ML-r2SCAN with HSE06's shift gives amorphous Zn46Ga30Cu12Si12 oxide (remark: a learned potential made the glass; this method failed a lab check) a refractive index at 633 nm of 1.889.
ML-r2SCAN with HSE06's shift predicts that melt-quenched amorphous Y0.61Hf0.3Zr0.09OxNy (N/(N+O) = 0.11) (remark: a learned potential made the glass; this method failed a lab check) has a refractive index at 633 nm of 2.105.
ML-r2SCAN with HSE06's shift predicts that melt-quenched amorphous SiO2-B2O3-BaO (20.3 mol% BaO and 13 mol% B2O3, balance SiO2) (remark: a learned potential made the glass; this method failed a lab check) has a refractive index at 633 nm of 1.546.
ML-r2SCAN with HSE06's shift predicts that amorphous As70Mg18Y8Al4 oxynitride with 20% N (remark: a learned potential made the glass; this method failed a lab check) has a refractive index at 633 nm of 1.931.
ML-r2SCAN with HSE06's shift gives melt-quenched amorphous Zr0.8Y0.14Ta0.06O1.96 (remark: a learned potential made the glass; this method failed a lab check) a refractive index at 633 nm of 2.167.
ML-r2SCAN with HSE06's shift predicts that melt-quenched amorphous P2O5-Bi2O3 (29 mol% Bi2O3, balance P2O5) (remark: a learned potential made the glass; this method failed a lab check) has a refractive index at 633 nm of 1.792.
ML-r2SCAN with HSE06's shift gives melt-quenched amorphous Zr0.97Sr0.03O1.97 (remark: a learned potential made the glass; this method failed a lab check) a refractive index at 633 nm of 2.190.
ML-r2SCAN with HSE06's shift predicts that melt-quenched amorphous B2O3-K2O-ZrO2-Al2O3 (18.2 mol% ZrO2, 10.9 mol% K2O and 9.1 mol% Al2O3, balance B2O3) (remark: a learned potential made the glass; this method failed a lab check) has a refractive index at 633 nm of 1.559.
ML-r2SCAN with HSE06's shift gives amorphous Ga66Al18La16 oxynitride with 24% N (remark: a learned potential made the glass; this method failed a lab check) a refractive index at 633 nm of 1.999.
ML-r2SCAN with HSE06's shift predicts that melt-quenched amorphous SnO2-SiO2-MgO-P2O5 (22.7 mol% SiO2, 12.4 mol% MgO and 3.1 mol% P2O5, balance SnO2) (remark: a learned potential made the glass; this method failed a lab check) has a refractive index at 633 nm of 1.858.
ML-r2SCAN with HSE06's shift predicts that amorphous P64Ta36 oxide (remark: a learned potential made the glass; this method failed a lab check) has a refractive index at 633 nm of 1.763.
ML-r2SCAN with HSE06's shift gives amorphous Ga51Sn30Ta19 oxide (remark: a learned potential made the glass; this method failed a lab check) a refractive index at 633 nm of 1.987.
ML-r2SCAN with HSE06's shift predicts that melt-quenched amorphous HfO2-MgO-Al2O3 (41.8 mol% MgO and 13 mol% Al2O3, balance HfO2) (remark: a learned potential made the glass; this method failed a lab check) has a refractive index at 633 nm of 1.877.
ML-r2SCAN with HSE06's shift gives melt-quenched amorphous Si0.41N0.59 (2.467 g/cc) (remark: a learned potential made the glass; this method failed a lab check) a refractive index at 633 nm of 2.011.
ML-r2SCAN with HSE06's shift predicts that melt-quenched amorphous TiOxNy (N/(N+O) = 0.2) (remark: a learned potential made the glass; this method failed a lab check) has a refractive index at 633 nm of 2.634.
ML-r2SCAN with HSE06's shift predicts that melt-quenched amorphous B2O3-SiO2-P2O5 (30.5 mol% SiO2 and 15.3 mol% P2O5, balance B2O3) (remark: a learned potential made the glass; this method failed a lab check) has a refractive index at 633 nm of 1.482.